Estimated by a model fitted to DFT

We ran ML-predicted r²SCAN+rVV10 on SmSF(001) (P4/nmm) grown on BaTe(100) (Fm3̄m) and found that its work of separation W_sep is 0.35 J/m2. When BaCO₃(001) (Pnma) grown on GaN(111)B (F4̄3m) is calculated with ML-predicted r²SCAN+rVV10, the work of separation W_sep is 1.22 J/m2. When CuAu₃(110) (Pm3̄m) grown on PtSb(101̄0) (P6₃/mmc) is calculated with ML-predicted r²SCAN+rVV10, the work of separation W_sep is 2.12 J/m2. We ran ML-predicted r²SCAN+rVV10 on Os(0001) on TaN-ended TaN(11−21) (ε-TaN structure) (remark: this method has passed no lab check, and failed one on pairs that react) and found that its work of separation W_sep is 3.65 J/m2. When ZrTe₃(001) (P2₁/m) grown on LaSeF(101̄0) (P6₃/mmc) is calculated with ML-predicted r²SCAN+rVV10 (remark: this method failed a lab check: work of separation), the work of separation W_sep is 0.24 J/m2. When PtCoO₂(0001) (R3̄m) grown on V₃Si(100) (Pm3̄n) is calculated with ML-predicted r²SCAN+rVV10, the work of separation W_sep is 6.54 J/m2. We ran ML-predicted r²SCAN+rVV10 on Pt-terminated delafossite-type PtCoO₂(0001) with a W(110) overlayer (remark: this method has passed no lab check, and failed one on pairs that react) and found that its work of separation W_sep is 6.87 J/m2. We ran ML-predicted r²SCAN+rVV10 on Sc₅Ge₃(101̄0) (P6₃/mcm) grown on CoB(110) (Pnma) and found that its work of separation W_sep is 4.24 J/m2.